Surrogate-model predictions (not first-principles results)

With ML-r2SCAN+rVV10, we obtain for La2YHfAs4 (P2/m) a Drude plasma frequency of 3.73 eV.

Calculations on Mo2N (C2) with ML-DFT-HSE06 yield an estimated band-gap energy of 0.00 eV.